Machine-learning estimates, not calculations

| Formula | Space group | Case | Functional | Remark | Result |
|---|---|---|---|---|---|
| monoclinic HfO2 | P21/c | W on Hf's site next to interstitial Cr | surrogate DFT-HSE06 | shallow levels aren't counted | (5+/4+) defect level above the top of the valence band 1.64 eV |
| HfSiO4 | I41/amd | Br on O's site next to Cd on Si's site | ML-predicted DFT-HSE06 | shallow levels aren't counted | (3+/+) defect level above the top of the valence band 0.41 eV |
| zinc(II) selenide (ZnSe) | - | Ga_Zn-Fe_i associate | ML-estimated DFT-HSE06 | shallow levels aren't counted | (+/-) defect level above the top of the valence band 2.34 eV |
| orthorhombic disilicon dinitride oxide (Si2N2O) | Cmc21, #36 | Ga_O-Li_Si associate | ML-estimated DFT-HSE06 | shallow levels aren't counted | (3+/2+) defect level above the top of the valence band 0.76 eV |
| α-Al2O3 | R-3c | Mo on Al's site next to P on O's site | ML-predicted DFT-HSE06 | shallow levels aren't counted | (3+/2+) defect level above the top of the valence band 1.65 eV |
| β-gallium(III) oxide | C2/m, #12 | Cu_Ga-S_O associate | ML-estimated DFT-HSE06 | shallow levels aren't counted | (4+/2+) defect level above the top of the valence band 1.58 eV |
| 4H-silicon carbide | - | Li_i-O_i associate | estimated DFT-HSE06 | shallow levels aren't counted | (+/-) defect level above the top of the valence band 2.14 eV |